Neural-network predictions for known or invented materials (not calculations):

Compound, Theory, Unrelaxed work of adhesion [J/m2]
Al(100)/WSSe monolayer (S side down) junction, ML-r2SCAN+rVV10, 0.39